{"formula": "a-Hf0.9Al0.1O1.95/InGaP2 stack", "xc": "ML-r2SCAN with hybrid band edges", "remark": "a learned potential made the glass; this method failed a lab check", "ΔE_c (Hf0.9Al0.1O1.95 minus InGaP2) [eV]": 2.08}
{"formula": "SrMgIn4SiNi", "sg": "P21/c", "xc": "ML-r2SCAN meta-GGA", "estimated band gap [eV]": 0.00}
{"formula": "Al1 C6 Ge4 Hf12 Pb1", "sg": "P3, #143", "xc": "ML-r2SCAN meta-GGA", "bulk elastic modulus [GPa]": 153}
{"formula": "Mg4Mn2Cd9S15 (magnesium manganese cadmium sulfide)", "sg": "I-4m2, #119", "xc": "ML-r2SCAN+rVV10", "isotropic average of the lattice thermal conductivity tensor at room temperature without isotopic disorder (phonon Boltzmann equation, r2SCAN meta-GGA) [W m-1 K-1]": 7.4}
{"formula": "P63/mmc Zr2N2S(0001) with an Im-3m lithium(100) overlayer", "xc": "ML-r2SCAN+rVV10", "remark": "this method failed a lab check", "work of interfacial separation [J/m^2]": 1.64}
{"formula": "amorphous Nb0.6Si0.4O2.3 on 4H-SiC", "xc": "ML-r2SCAN with hybrid band edges", "remark": "a learned potential made the glass; this method failed a lab check", "ΔE_c (Nb0.6Si0.4O2.3 minus 4H-SiC) [eV]": 0.26}
{"formula": "nickel(111)–rock salt-structured niobium carbide (001) interface", "xc": "ML-r2SCAN+rVV10", "remark": "this method failed a lab check", "work of separation (WoS) [J/m^2]": 3.26}
{"formula": "Au2MoSe6 (gold molybdenum selenide)", "sg": "P-6m2, #187", "case": "Au monovacancy", "xc": "ML-r2SCAN+rVV10 with HSE06 band edges", "remark": "further charges may be stable", "(0/-) acceptor level above the valence band [eV]": 0.40}
{"formula": "ordered In0.25Ga1.75Se5", "sg": "Cm, #8", "case": "vacancy-mediated Ga self-diffusion, ion charge: 1, path: the easiest", "xc": "ML-r2SCAN on a learned potential's paths", "E_m [eV]": 1.04}
{"formula": "amorphous Ge31Ga20Te49", "xc": "ML-HSE06 hybrid DFT", "remark": "a learned potential made the glass", "estimated energy gap excluding band tails [eV]": 1.46}
{"formula": "CdSiSb2", "sg": "I-42d", "case": "Sb vacancy", "xc": "ML-HSE06 hybrid DFT", "remark": "further charges may be stable", "(0/-) acceptor level above the valence band [eV]": 0.11}
{"formula": "Ag2 Ca2 O5 Si1", "sg": "C2, #5", "xc": "ML-r2SCAN meta-GGA", "hole effective mass m_h* [m_e]": 1.78}
{"formula": "Ca3Ag2Zn4 intermetallic", "sg": "C2/m, #12", "case": "(001) facet", "xc": "ML-DFT (PBEsol)", "E_surf [J/m^2]": 0.80}
{"formula": "O12 Rb1 Te2 V3", "sg": "P-1, #2", "xc": "ML-r2SCAN meta-GGA", "hole effective mass m_h* [m_e]": 4.1}
{"formula": "Ag3 Sb3 Se2 Te4", "sg": "Pmn21, #31", "case": "F interstitial", "xc": "an ML model of the study of a defect (r2SCAN, against HSE06's band edges)", "remark": "further charges may be stable", "defect formation energy for a midgap Fermi level, minimized over the allowed atomic chemical potentials [eV]": 0.59}
{"formula": "β-(In0.25Ga0.75)2O3/β-Al0.5In0.25Ga1.25O3 heterojunction on β-Al0.75Ga1.25O3(001)", "xc": "an ML model of a dielectric-dependent hybrid + SOC", "remark": "this method failed a lab check", "VBO (β-In0.5Ga1.5O3 − β-Al0.5In0.25Ga1.25O3) [eV]": 0.09}